Estimates, from a fitted model

Columns: ML-estimated total thermal conductivity [W/(m K)]; ML-estimated rigidity modulus [gigapascals]; ML-estimated Young modulus [gigapascals]; ML-estimated maximum zone-centre phonon frequency [cm-1]; ML-estimated bulk modulus [GPa]
SrIn₂Se₄ (strontium indium selenide): 1.06 17.8 44.9 240 33
HBiSeO: 1.07 20.3 52 1700 52
Er₃Al₅SiO₁₄: 3.22 90 232 990 180
In₀.₁₃B₀.₈₇N: 15.0 110 270 1500 170
NaCs₂I₃ (sodium cesium iodide): 0.56 6.5 16.3 110 13
Ni₀.₈₉Sr₀.₁₁F₂ (nickel strontium fluoride): 4.26 41.8 105 530 100
Na₂BaCs₂In₂Te₆: 0.402 8.3 21.2 200 16
FeNaSe₂ (iron sodium selenide): 2.85 10.5 27.5 270 27